Surrogate-model predictions for real and hypothetical materials.

According to an ML model of the study of adsorption in HSE06+D4 (starting from r²SCAN+rVV10's structures), a (010)-oriented surface of SnAu3La in Cmcm has a ΔE_H* (HSE06+D4) of -0.07 eV.
At the ML-RPBE level, a (0001)-oriented surface of Pd2NiSi in P6_3/mmc shows a RPBE adsorption energy of CH3 of 0.99 eV.
At the ML-RPBE level, the (20-21) surface of Lu3Ni2Sn6Au in P3m1 shows a RPBE adsorption energy of H of -0.19 eV.
At the ML-RPBE level, a (201)-oriented surface of Ag2Ba8Si in Cm shows a RPBE adsorption energy of H of -0.56 eV.
At the ML model of the study of adsorption in HSE06+D4 (starting from r²SCAN's structures) level, the (0001) surface of SrCa3GeSi in R-3m shows a ΔE_S* (HSE06+D4) of -2.07 eV.
According to ML-RPBE, a (10-12)-oriented surface of ZnV2C in P6_3/mmc has a RPBE adsorption energy of O of -2.33 eV.
According to ML-RPBE, a (10-14)-oriented surface of CdHg2 in R3m has a RPBE adsorption energy of OH of 0.63 eV.
At the ML-r2SCAN level, the (1-11) surface of Cs3KRb3InBi8 in P1 shows an oxygen adsorption energy calculated with the r²SCAN functional of 0.05 eV.
At the ML-r2SCAN level, a (10-11)-oriented surface of TaScP2 in P3 shows a ΔE_ads(NH3) at the r²SCAN level of -1.37 eV.
At the ML-RPBE level, a (120)-oriented surface of Cr2BaS4 in Pmmn shows a RPBE adsorption energy of H of 0.15 eV.
According to an ML model of the study of adsorption in HSE06 (starting from r²SCAN's structures), the (110) surface of ZrSi in Fm-3m has an adsorption energy E_ads of H at the HSE06 level of -0.36 eV.
According to ML-r2SCAN, the (011) surface of ZrFeCo in Imma has an oxygen adsorption energy calculated with the r²SCAN functional of -2.76 eV.
According to ML-r2SCAN, a (010)-oriented surface of Ir5Rh in Cmmm has a ΔE_ads(H2O) at the r²SCAN level of -0.66 eV.
At the ML-RPBE level, a (11-1)-oriented surface of PdMg2Sr2 in C2/c shows a RPBE adsorption energy of H of -0.46 eV.
According to an ML model of the study of adsorption in HSE06 (starting from r²SCAN's structures), a (102)-oriented surface of NiHSb2 in Pmma has an adsorption energy E_ads of H at the HSE06 level of 0.04 eV.
According to ML-RPBE, a (11-20)-oriented surface of Co5As2 in P6_3cm has a RPBE adsorption energy of H of -0.53 eV.
At the ML-r2SCAN level, a (010)-oriented surface of Ga4Pt3PdMn8O32 in Pmm2 shows a hydrogen adsorption energy calculated with the r²SCAN functional of -2.32 eV.
According to ML-RPBE, the (010) surface of BMo3S4 in P-1 has a RPBE adsorption energy of OH of 0.24 eV.
At the ML model of the study of adsorption in HSE06+D4 (starting from r²SCAN+rVV10's structures) level, a (110)-oriented surface of GaNO3 in C2/m shows a ΔE_S* (HSE06+D4) of 1.17 eV.
According to ML-RPBE, the (111) surface of FeGe in P213 has a RPBE adsorption energy of O of 0.06 eV.
At the ML-RPBE level, a (110)-oriented surface of Pd2BaAs2 in P4/nmm shows a RPBE adsorption energy of S of -0.91 eV.
At the ML-RPBE level, a (001)-oriented surface of NbC2 in P4/nmm shows a RPBE adsorption energy of H of -0.09 eV.
According to ML-BEEF-vdW, on RPBE's structures, a (201)-oriented surface of Rh2NaK3O6 in C2/m has a H adsorption energy (BEEF-vdW) of -1.10 eV.
At the ML-RPBE level, a (11-20)-oriented surface of Ir2Nb2ZrC2 in P6_3/mmc shows a RPBE adsorption energy of H of -0.84 eV.